NbCuO3F (#2); ML-hybrid DFT (HSE06); electronic permittivity: 3.90
InTi (#129), single In ↔ Ti site swap, charge: 0; ML-DFT (r2SCAN); energy to exchange two nearby atoms: 1.73 eV
Ni2SiO4 olivine; ML-HSE06, on the structure from r²SCAN+U; electronic permittivity: 3.49
Pb6AgCdRa8 (#150); ML-DFT (r2SCAN); shear modulus: 11.8 GPa